Nd5Co2B6 (R-3m) by ML-r2SCAN → ρλ product along the best axis 33.6 ×10⁻¹⁶ Ω m²
Ca3AuBi3Sn2 (R-3) by ML-r2SCAN → ρλ product along the best axis 31.9 ×10⁻¹⁶ Ω m²
La3Nb9Co6B13 (P-6) by ML-r2SCAN → ρλ product along the best axis 26.4 ×10⁻¹⁶ Ω m²
Mg9Zr6Al2Zn10Ga3 (P4mm) by ML-r2SCAN → ρλ product along the best axis 18.5 ×10⁻¹⁶ Ω m²
Sc5Sn6 (C2/m) by ML-r2SCAN → ρλ product along the best axis 23.1 ×10⁻¹⁶ Ω m²
O2MoNi5 (I4/mmm) by ML-r2SCAN → ρλ product along the best axis 11.2 ×10⁻¹⁶ Ω m²
MgIn8Sn2 (P4/mmm) by ML-r2SCAN → ρλ product along the best axis 11.2 ×10⁻¹⁶ Ω m²
ScNiAl2 (Cmcm) by ML-r2SCAN → ρλ product along the best axis 11.7 ×10⁻¹⁶ Ω m²
Cu2Ni3Ag3Pd (Cmcm) by ML-r2SCAN → ρλ product along the best axis 10.0 ×10⁻¹⁶ Ω m²
TaRuPt2 (P4/mmm) by ML-r2SCAN → ρλ product along the best axis 10.2 ×10⁻¹⁶ Ω m²
AlHg2 (P4/mmm) by ML-r2SCAN → ρλ product along the best axis 10.5 ×10⁻¹⁶ Ω m²
Ba2Mg16In (R3m) by ML-r2SCAN → ρλ product along the best axis 25.5 ×10⁻¹⁶ Ω m²